ML estimates for materials that may not exist:

| formula | space group | case | method | work function [eV] |
|---|---|---|---|---|
| Ba12MgAg6 | Im-3 | (110) surface | ML-r2SCAN | 2.44 |